a-Co-B-W (6 at.% B and 5 at.% W, balance Co) | ML-r²SCAN (remark: a learned potential made the glass; the modulus is about 15% above a fully relaxed glass's) | Young modulus: 165 GPa
amorphous Sb61Sr39 oxide | ML-r2SCAN+rVV10 (remark: a learned potential made the glass) | Young modulus: 60 GPa
amorphous Hf70Al19Zr11 oxide | ML-r2SCAN+rVV10 (remark: a learned potential made the glass) | Young modulus: 152 GPa
non-crystalline hafnium aluminum tantalum lanthanum oxide (Hf₀.₅₉Al₀.₁₇Ta₀.₁₇La₀.₀₇O₁.₉₆₅) | ML-r2SCAN+rVV10 (remark: a learned potential made the glass) | Young modulus: 134 GPa
amorphous In51Ge25Si16Zn8 oxide | ML-r2SCAN+rVV10 (remark: a learned potential made the glass) | Young modulus: 90 GPa
non-crystalline germanium silicon lanthanum oxide (Ge₀.₅₈Si₀.₂₄La₀.₁₈O₁.₉₁) | ML-r2SCAN+rVV10 (remark: a learned potential made the glass) | Young modulus: 62 GPa
non-crystalline Si-Sr-Ge-O (cation ratio Si:Sr:Ge = 76:13:11) | ML-r2SCAN+rVV10 (remark: a learned potential made the glass) | Young modulus: 62 GPa
amorphous Sn72Ga20Zn8 oxide | ML-r2SCAN+rVV10 (remark: a learned potential made the glass) | Young modulus: 128 GPa